Ge₃(VO₄)F₃ (P1) by ML-r2SCAN → high-frequency dielectric constant ε∞ 3.92
Tl₂ZnSnS₄ (I4̄2m) by ML-PBEsol+U, on the structure from r2SCAN+rVV10 → high-frequency dielectric constant ε∞ 8.0
Ba₃Ti₃O₆(GaO₃)₂ (P6̄2m) by ML-r2SCAN → r2SCAN high-frequency relative permittivity 4.63
Ni₂TiO₄ (Cmmm) by ML-HSE06 → high-frequency dielectric constant ε∞ 4.68
SrAc₃Nb₄Bi₃O₂₀ (P6̄m2) by ML-HSE06 → high-frequency dielectric constant ε∞ 4.88
Cs₂TeSeS (P6̄2m) by ML-r2SCAN and r2SCAN+rVV10 → high-frequency dielectric constant ε∞ 4.67
BaCu(CO₃)Cl₂ (Pbcm) by ML-HSE06 → high-frequency dielectric constant ε∞ 3.18
Ga₂AlV₃O₁₂ (P2₁/m) by ML-HSE06 → high-frequency dielectric constant ε∞ 4.15
antifluorite Li₂O by ML-r2SCAN → r2SCAN high-frequency relative permittivity 2.70
CuAl2Cr3S8 (R3m) by ML-r2SCAN → high-frequency dielectric constant ε∞ 8.4
NaInO₂ (R3̄m) by ML-r2SCAN → r2SCAN high-frequency relative permittivity 3.51
Ca5MnSe6 (C2/m) by ML-r2SCAN+rVV10 and HSE06 → high-frequency dielectric constant ε∞ 5.38
K₃TiF₇ (P4/mbm) by ML-r2SCAN → high-frequency dielectric constant ε∞ 2.17
YSi3N5 (P212121) by ML-HSE06 → high-frequency dielectric constant ε∞ 4.52
RuPt7O16 (P21/m) by ML-r2SCAN → high-frequency dielectric constant ε∞ 10.9
MgIn₂O₄ (P4₁22) by ML-r2SCAN+U → high-frequency dielectric constant ε∞ 3.89
Ca₃AlN₃ (P2₁/c) by ML-HSE06 → high-frequency dielectric constant ε∞ 4.94
AlWN₃ (P2₁/m) by ML-r2SCAN → high-frequency dielectric constant ε∞ 6.34
NiP₄O₉ (P4/n) by ML-HSE06 → high-frequency dielectric constant ε∞ 2.85
Ga2TiO5 (Cmc21) by ML-HSEsol → high-frequency dielectric constant ε∞ 4.00
Sr₅Nd₄Al₂Sn₂O₁₈ (P2₁/c) by ML-r2SCAN → high-frequency dielectric constant ε∞ 3.90
SmY₃O₆ (C2) by ML-r2SCAN and HSE06 → high-frequency dielectric constant ε∞ 3.60
La₂ScIn₂BiO₉ (P1̄) by ML-HSE06 → high-frequency dielectric constant ε∞ 4.63
AlSbO₄ (P2/c) by ML-r2SCAN → r2SCAN high-frequency relative permittivity 3.74